Estimated by a model fitted to DFT

formula; space group; system; theory; remark; result
BN; F-43m; C_N-Cu_i complex; estimated HSE06; -; binding energy for all-neutral constituents 5.39 eV
rutile GeO2; -; diffusing Nb interstitials [+4]; surrogate r2SCAN; -; migration barrier 1.57 eV
CaF2; Fm-3m; -2 state of Be on the Ca site paired with a Ca vacancy, fluorite-type; surrogate HSE06; -; hopping barrier for long-range diffusion 1.31 eV
rutile SnO2; P42/mnm; C_Sn-Ca_Sn complex; ML-estimated HSE06; shallow levels aren't counted; -1/-2 level, VBM-referenced 1.71 eV
wurtzite AlN; P63mc; Fe-on-Al substitution adjacent to the Mn_Al substitutional defect; ML-estimated HSE06; -; reaction energy gain for Fe_Al(0) + Mn_Al(0) → Fe_Al–Mn_Al(0) 0.23 eV
C; Fd-3m; Lu(i), q = +3, diamond-cubic; estimated HSE06; -; activation energy for migration 2.86 eV
β-Ga2O3; -; Mn on Ga moving with a neighbouring V_Ga in the -3 charge state; ML-HSE06; -; migration enthalpy 2.02 eV
zinc-blende ZnSe; -; interstitial Cl next to interstitial Na; ML-estimated HSE06; -; binding energy with pair and constituents neutral 2.29 eV
monoclinic HfO2; P21/c; Cu_i defect directly beside Se substituting for O; ML-HSE06; shallow levels aren't counted; ε(+4/+2) − E_V 1.34 eV
zinc-blende GaAs; F-43m; first-neighbour pair formed by P at a site normally held by Ga and a single Ga vacancy; ML-estimated HSE06; -; energy lowering upon pairing, P_Ga(+2) + v_Ga(-2) → P_Ga–v_Ga(0) 1.41 eV
zircon, ZrSiO4; -; Mn-on-Zr substitution next to an empty O lattice site; estimated HSE06; -; binding energy (positive if they attract) (Mn_Zr(0) + v_O(+2) → Mn_Zr–v_O(+2)) 0.44 eV
Hf0.5Zr0.5O2 in hafnia's polar orthorhombic form, with Hf and Zr in alternate (001) planes; -; interstitially diffusing Cu in charge state 0; ML-r2SCAN; -; migration barrier 1.18 eV
cubic BAs; F-43m; nearest-neighbor pair of a H_i interstitial and P on the As site; surrogate HSE06; -; binding energy of the complex formed via P_As(0) + H_i(0) → P_As–H_i(0) 0.59 eV
α-Al2O3; -; interstitial Cl beside Y substituting for Al; estimated HSE06; -; binding energy (positive if they attract) (Y_Al(0) + Cl_i(0) → Y_Al–Cl_i(0)) 0.55 eV
fluorite CeO2; -; germanium atom occupying a cerium site next to a C_i interstitial; surrogate HSE06; -; neutral binding energy 1.79 eV
anatase TiO2; -; Fe_i, q = +2; surrogate HSE06; -; long-range migration barrier 0.91 eV